Surrogate-model predictions

compound & symmetry & system & functional & result \\
\hline
beta-Ga2O3 & C2/m & Be on Ga's site next to Mo on Ga's site & ML-predicted HSE & complex binding energy (isolated defects minus complex) for (Be$_{\mathrm{Ga}}$–Mo$_{\mathrm{Ga}}$)$^{•}$ from Be$_{\mathrm{Ga}}$′ + Mo$_{\mathrm{Ga}}^{••}$ 0.97 eV \\
monoclinic HfO$_2$ & - & S–Li defect pair (S$_{\mathrm{O}}$–Li$_{\mathrm{Hf}}$) & ML-predicted HSE & complex binding energy (isolated defects minus complex) for neutral pair from neutral constituents 4.7 eV \\
ZB GaAs & - & O–Si defect pair (O$_{\mathrm{i}}$–Si$_{\mathrm{As}}$) & surrogate HSE & complex binding energy (isolated defects minus complex) for (Si$_{\mathrm{As}}$–O$_{\mathrm{i}}$)′ from Si$_{\mathrm{As}}$′ + O$_{\mathrm{i}}^{×}$ 0.37 eV \\
fluorite CaF$_2$ & - & N–Ge defect pair (N$_{\mathrm{F}}$–Ge$_{\mathrm{Ca}}$) & ML-predicted HSE & complex binding energy (isolated defects minus complex) for E$_F$ at midgap 3.92 eV \\
HfZrO4 & Pc & Br on O's site next to Sc on Hf's site, an ordered alloy & estimated HSE & complex binding energy (isolated defects minus complex) for (Br$_{\mathrm{O}}$–Sc$_{\mathrm{Hf}}$)$^{•••}$ from Br$_{\mathrm{O}}^{•••}$ + Sc$_{\mathrm{Hf}}^{×}$ 0.84 eV \\
periclase (MgO) & - & vanadium at an interstitial site complexed with N replacing O & estimated HSE & complex binding energy (isolated defects minus complex) for neutral pair from neutral constituents 4.24 eV \\
wurtzite GaN & P63mc & Ag on Ga's site next to interstitial Ga & ML-HSE & complex binding energy (isolated defects minus complex) for neutral pair from neutral constituents 6 eV \\
indium gallium zinc oxide InGaZnO$_4$ & P2/m & Sc–S defect pair (Sc$_{\mathrm{Ga}}$–S$_{\mathrm{O}}$), an ordered alloy & estimated HSE & complex binding energy (isolated defects minus complex) for neutral pair from neutral constituents -0.15 eV \\
2H-WS$_2$ & - & Ti–Al defect pair (Ti$_{\mathrm{W}}$–Al$_{\mathrm{W}}$) & ML-estimated HSE & complex binding energy (isolated defects minus complex) for E$_F$ at the VBM 0.14 eV \\
quartz (SiO$_2$) & P3$_2$21 & Si–Ge defect pair (Si$_{\mathrm{i}}$–Ge$_{\mathrm{Si}}$) & surrogate HSE & complex binding energy (isolated defects minus complex) for (Ge$_{\mathrm{Si}}$–Si$_{\mathrm{i}}$)′ from Ge$_{\mathrm{Si}}^{×}$ + Si$_{\mathrm{i}}$′ 1.53 eV \\
wurtzite AlN & P6$_3$mc & Li–vacancy defect pair (Li$_{\mathrm{i}}$–Va$_{\mathrm{Al}}$) & ML-estimated HSE & complex binding energy (isolated defects minus complex) for (Va$_{\mathrm{Al}}$–Li$_{\mathrm{i}}$)$^{×}$ from Va$_{\mathrm{Al}}$′ + Li$_{\mathrm{i}}^{•}$ 2.45 eV \\
C & Fd$\bar{3}$m & Na–In defect pair (Na$_{\mathrm{i}}$–In$_{\mathrm{C}}$) & ML-predicted HSE & complex binding energy (isolated defects minus complex) for E$_F$ at midgap 1.56 eV \\
cubic Y2O3 & Ia-3 & Sc on Y's site next to a vacancy of Y & estimated HSE & complex binding energy (isolated defects minus complex) for (Sc$_{\mathrm{Y}}$–Va$_{\mathrm{Y}}$)′′′ from Sc$_{\mathrm{Y}}^{×}$ + Va$_{\mathrm{Y}}$′′′ 0.14 eV \\
2H-WSe2 & P63/mmc & Si on W's site next to a vacancy of Se & estimated HSE & complex binding energy (isolated defects minus complex) for (Si$_{\mathrm{W}}$–Va$_{\mathrm{Se}}$)′′ from Si$_{\mathrm{W}}$′′ + Va$_{\mathrm{Se}}^{×}$ 0.35 eV \\
baddeleyite (ZrO$_2$) & - & In–Ba defect pair (In$_{\mathrm{Zr}}$–Ba$_{\mathrm{Zr}}$) & surrogate HSE & complex binding energy (isolated defects minus complex) for neutral pair from neutral constituents 1.06 eV \\
zinc-blende BN & - & vacancy–Ti defect pair (Va$_{\mathrm{N}}$–Ti$_{\mathrm{B}}$) & ML-estimated HSE & complex binding energy (isolated defects minus complex) for neutral pair from neutral constituents 4.66 eV \\